# Predictions of a model fitted to DFT (not calculations)

ML-r2SCAN run on Sc2WTaRu4B2 [P-43m, #215] finished: incompressibility = 241 GPa